Machine-learning estimates, not calculations

Within surrogate r2SCAN+rVV10, Ag(001) on top of rock salt-type NbC(001) (remark: this method has passed no lab check, and failed one on pairs that react) is found to have an ideal work of separation of 1.66 J/m².
La(111) on MoO3(100) (molybdite structure) was studied in surrogate r2SCAN+rVV10 (remark: this method failed a lab check: a work of adhesion's change between two substrates), where its ideal work of separation equals 4.78 J/m².
Ga(111) (Cmce) with a HfH2(101) (I4/mmm) overlayer was studied in surrogate r2SCAN+rVV10, where its ideal work of separation equals 2.02 J/m².
I4/mmm Ba2PbO4(112) on Cmce LaOS(110) was studied in surrogate r2SCAN+rVV10, where its ideal work of separation equals 1.77 J/m².
Within surrogate r2SCAN+rVV10, Cu(111) on top of Co2Si-type Ni2Si(100) (remark: this method has passed no lab check, and failed one on pairs that react) is found to have an ideal work of separation of 3.12 J/m².
Within surrogate r2SCAN+rVV10, K3OI(110) (Pm-3m) with a Cu(100) (Fm-3m) overlayer (remark: this method failed a lab check: work of separation) is found to have an ideal work of separation of 0.42 J/m².
P63/mmc Be(10-10) on R-3m PtCoO2(0001) was studied in surrogate r2SCAN+rVV10, where its ideal work of separation equals 6.19 J/m².
Within surrogate r2SCAN+rVV10, Pr2O2Te(103) (I4/mmm) with a KPrS2(10-14) (R-3m) overlayer is found to have an ideal work of separation of 0.91 J/m².
Within surrogate r2SCAN+rVV10, NiSi(001) (Pnma) with a Hf3Te2(001) (I4/mmm) overlayer is found to have an ideal work of separation of 0.77 J/m².
Within surrogate r2SCAN+rVV10, P63mc InN(10-10) on Cmcm BaPdS2(010) is found to have an ideal work of separation of 1.67 J/m².
As2S3(010) (P21/c) with a KrF2(112) (I4/mmm) overlayer was studied in surrogate r2SCAN+rVV10, where its ideal work of separation equals 0.25 J/m².
Within surrogate r2SCAN+rVV10, Cs2GeF6(110) (Fm-3m) with a MgF2(100) (P42/mnm) overlayer is found to have an ideal work of separation of 0.55 J/m².
Ba2ZnN2(101) (I4/mmm) with a Pb(111) (Fm-3m) overlayer was studied in surrogate r2SCAN+rVV10 (remark: this method failed a lab check: work of separation), where its ideal work of separation equals 0.8 J/m².
Sc(0001) on top of N-terminated ε-Fe2N-type Ta2N(−12−11) was studied in surrogate r2SCAN+rVV10 (remark: this method has passed no lab check, and failed one on pairs that react), where its ideal work of separation equals 4.01 J/m².
Within surrogate r2SCAN+rVV10, MgSe2(100) (Pa-3) with a LaRu2(111) (Fd-3m) overlayer (remark: this method failed a lab check: work of separation) is found to have an ideal work of separation of 2.8 J/m².
Within surrogate r2SCAN+rVV10, Sc3InN(111) (Pm-3m) with a Ti2GaC(0001) (P63/mmc) overlayer is found to have an ideal work of separation of 4.25 J/m².
Within surrogate r2SCAN+rVV10, Pm-3m NdZn(110) on Im-3m V(100) is found to have an ideal work of separation of 2.94 J/m².
Ca2PI(10-14) (R-3m) with a CuAu3(100) (Pm-3m) overlayer was studied in surrogate r2SCAN+rVV10 (remark: this method failed a lab check: work of separation), where its ideal work of separation equals 1.29 J/m².
LiBr(110) (Fm-3m) with a Pd(111) (Fm-3m) overlayer was studied in surrogate r2SCAN+rVV10 (remark: this method failed a lab check: work of separation), where its ideal work of separation equals 0.75 J/m².
Within surrogate r2SCAN+rVV10, ScTaO4(110) (P2/c) with a C(110) (Fd-3m) overlayer is found to have an ideal work of separation of 1.08 J/m².
Within surrogate r2SCAN+rVV10, CoSn2(100) (I4/mcm) with a Th(111) (Fm-3m) overlayer is found to have an ideal work of separation of 2.61 J/m².
Within surrogate r2SCAN+rVV10, Rb2CaH4(001) (I4/mmm) with an In(001) (I4/mmm) overlayer (remark: this method failed a lab check: work of separation) is found to have an ideal work of separation of 0.39 J/m².
Within surrogate r2SCAN+rVV10, P4/mcc NbTe4(111) on P63/mmc Os(0001) is found to have an ideal work of separation of 2.45 J/m².
Within surrogate r2SCAN+rVV10, BaMg2Sb2(0001) (P-3m1) with a CdS(110) (F-43m) overlayer is found to have an ideal work of separation of 0.84 J/m².
P-6m2 MoC(10-11) on P63/mmc Zr3Al3C5(0001) was studied in surrogate r2SCAN+rVV10, where its ideal work of separation equals 2.6 J/m².
Within surrogate r2SCAN+rVV10, YPO4(110) (I41/amd) with a RbLuO2(0001) (R-3m) overlayer is found to have an ideal work of separation of 0.26 J/m².
DyH2(111) (Fm-3m) with a SrAg5(0001) (P6/mmm) overlayer was studied in surrogate r2SCAN+rVV10, where its ideal work of separation equals 1.55 J/m².
SrSnO3(001) (Pnma) with a PbTiO3(100) (P4mm) overlayer was studied in surrogate r2SCAN+rVV10, where its ideal work of separation equals 1.61 J/m².
Within surrogate r2SCAN+rVV10, Cr(110) on top of antifluorite-type Li2O(110) (remark: this method failed a lab check: a work of adhesion's change between two substrates) is found to have an ideal work of separation of 1.71 J/m².
Pm-3m ThRh3(110) on Pnma Sb2Se3(101) was studied in surrogate r2SCAN+rVV10 (remark: this method failed a lab check: work of separation), where its ideal work of separation equals 2.77 J/m².
Within surrogate r2SCAN+rVV10, Pt2B(0001) (P63/mmc) with a Ti2InN(0001) (P63/mmc) overlayer is found to have an ideal work of separation of 6.31 J/m².
La2BiO2(101) (I4/mmm) with a Cr2AlC(0001) (P63/mmc) overlayer was studied in surrogate r2SCAN+rVV10, where its ideal work of separation equals 2.21 J/m².